Surrogate-model predictions

{"compound": "ferroelectric orthorhombic HfO2", "system": "Ta(Hf)–Ba(Hf) center", "method": "ML-predicted HSE06", "remark": "shallow levels aren't counted", "E_CBM - E(+/-) [eV]": 4.73}
{"compound": "4H-SiC", "space_group": "P63mc", "system": "F(i)–B(C) center", "method": "ML-predicted HSE06", "complex binding energy for B(C)⁻ + F(i)⁻ -> (B(C)–F(i))²⁻ (isolated defects minus complex) [eV]": -0.35}
{"compound": "θ-Al2O3", "system": "Li(Al)–Ca(Al) center", "method": "ML-estimated HSE06", "remark": "shallow levels aren't counted", "E(-/2-) - E_VBM [eV]": 1.94}